Hf2Pd3Sn (P63/mmc) by ML-DFT (r2SCAN) → B 161 GPa
ScCr2O8(NO2) (#12) by ML-r2SCAN+U+rVV10 → B 27 GPa